These notes report only estimates from a machine-learned model of what the named methods would give, not calculations or measurements. Some random noise has been added.

Turning to magnesium substituting for Si at the interface that SiGe(100) forms with Lu (remark: an idealized interface), the surrogate DFT (r2SCAN) best-site segregation energy (interface minus semiconductor interior) amounts to -0.14 eV.
Surrogate DFT (r2SCAN) predicts the segregation energy for the RhSn2/Si(111) heterointerface hosting the N_i defect (remark: an idealized interface) to be about -2.08 eV.
The energy of segregation (dopant at the optimal interface site minus dopant in the semiconductor) that surrogate DFT (r2SCAN) assigns to bismuth at a site normally held by Si in the interfacial region of Hf5Ge3/Si(100) (remark: an idealized interface) is about -1.1 eV.
The surrogate DFT (r2SCAN) functional places the bulk-to-interface segregation energy for one nitrogen atom in an interstitial position at the Si(110) face beneath a layer of CaGe (remark: an idealized interface) at -2.43 eV.
